1. triclinic Ra(AsF6)F (P-1), at T = 300 K: ML-DFT-r2SCAN lattice contribution to thermal conductivity in the isotopically pure limit 0.7 W/(m K)